Estimates, from a fitted model

Columns: ML-estimated band-gap energy [eV]; ML-estimated highest phonon frequency ω_max [meV]
KTb₂CuSe₄ is 1.62 25.1
Tl₀.₇₈Na₁.₂₂Te is 1.45 19.0
MgSn₀.₉Ti₀.₁O₃ is 4.41 89.8
La₄Ti(SO)₄ is 1.40 71.9
CsRbBi₂S₄ (Cmcm, orthorhombic) is 1.30 34.5
Sr₈.₀₀₇Ge₀.₄₀₈₆Sn₁.₆₃₄₄Bi₇.₉₄₉Se₂₄ is 0.69 25.8
BaSc₂Te₆ is 0.44 26.5
Hg₃AsO₄I is 2.63 93.8